Estimated by a model fitted to DFT

We ran ML-estimated HSE06 on the nearest-neighbour configuration of Cl substituting for C and Ag occupying one Si site in 3C-SiC and found that its binding energy (attraction positive) for Ag_Si(-2) + Cl_C(+1) → Ag_Si–Cl_C(-1) is 3.7 eV.
We ran ML-predicted HSE06 on a complex of a N_O substitution and substitutional nitrogen on the oxygen sublattice in m-HfO2 and found that its pair binding energy (N_O(+2) + N_O(+4) → N_O–N_O(+6)) is 1.37 eV.
When a N interstitial beside Zn replacing a Si atom in diamond cubic Si is calculated with ML-HSE06, the neutral complex dissociation energy is 1.73 eV.